Machine-learning estimates, not calculations

When the C_N-Fe_i complex in wurtzite GaN is calculated with estimated HSE06 (remark: shallow levels aren't counted), the +3/+2 thermodynamic level below the CBM is 2.99 eV.
When I substituting for O paired with a P atom occupying a Ga site in β-Ga2O3 is calculated with surrogate HSE06, the energy lowering upon pairing, I_O(+1) + P_Ga(0) → I_O–P_Ga(+1) is 0.7 eV.
When tantalum on the boron site neighboring an interstitial vanadium atom in cubic BAs (F-43m) is calculated with estimated DFT-HSE06 (remark: shallow levels aren't counted), the transition level above valence band (+1/0) is 1.3 eV.
We ran ML-estimated r2SCAN on Cr on the C site paired with a C vacancy with charge +1 in SiC (4H) and found that its migration barrier is 4.89 eV.
We ran estimated HSE06 on a nearest-neighbor pair of yttrium at an aluminum site and silicon in place of one aluminum atom in rhombohedral LaAlO3 and found that its charge-neutral pair binding energy is 0.14 eV.
When a H_i interstitial beside interstitial Cu in alpha-Al2O3 is calculated with surrogate HSE06, the pair binding energy for a Fermi level at the valence band's top is -0.96 eV.
When substitutional Hf on the Zn sublattice diffusing with a Zn vacancy with charge 0 in ZnSe (zinc-blende) is calculated with surrogate HSE06, the migration enthalpy is 1.65 eV.
We ran estimated HSE06 on F on O's site next to Te on O's site in Hf0.5Zr0.5O2 in hafnia's polar orthorhombic form, with Hf and Zr in alternate (001) planes and found that its energy released by the reaction F_O(+1) + Te_O(+6) → F_O–Te_O(+7) is -0.56 eV.
When the Fe-on-In substitution immediately neighbouring the Y-on-In substitution in zinc-blende InP is calculated with estimated HSE06, the E_B (neutral) is 0.08 eV.
We ran ML-predicted HSE06 on the Ag_Zn-F_O complex in crystalline InGaZnO4, with Ga and Zn ordered in rows and found that its binding energy of the neutral pair is 2.72 eV.
We ran ML-estimated HSE06 on substitutional C on the O sublattice next to Y in place of one Si atom in alpha-quartz SiO2 (P3221) (remark: shallow levels aren't counted) and found that its transition level above valence band (-2/-3) is 6.15 eV.
We ran ML-predicted HSE on a substitutional phosphorus impurity at the oxygen site neighboring vanadium at an interstitial site in baddeleyite (zirconium(IV) oxide) (remark: shallow levels aren't counted) and found that its (0/−) defect level above the top of the valence band is 4.39 eV.
We ran ML-estimated HSE06 on the nearest-neighbour configuration of an interstitial Cr atom and substitutional N on the O site in B4 ZnO (remark: shallow levels aren't counted) and found that its +3/+2 thermodynamic level (from VBM) is 0.2 eV.
We ran estimated r2SCAN on vacancy-mediated Ge diffusion in CaF2 (Fm-3m) (fluorite-type, on Ca's site, paired with a vacancy of Ca, charge -2) and found that its migration barrier is 1.75 eV.
When a complex of As substituting for P and the P vacancy in zinc-blende GaP is calculated with surrogate HSE06 (remark: shallow levels aren't counted), the thermodynamic charge transition level (+3/+1) from the valence band is 0.07 eV.
When Mg on the In site paired with substitutional Mg on the In sublattice in In0.5Ga0.5As, with In and Ga in alternate (001) planes (the real alloy is mostly random) is calculated with ML-HSE06 (remark: shallow levels aren't counted), the transition level for -1/-2 relative to the VBM is 0.14 eV.